# Output of a DFT surrogate for real and hypothetical materials (not simulated directly)

| compound | theory | remark | ideal work of separation with unrelaxed surfaces [J/m2] |
|---|---|---|---|
| crystalline MoC on amorphous HfSiO4 with 7 O/nm² between them | ML-r2SCAN meta-GGA | a learned potential made the glass | 1.42 |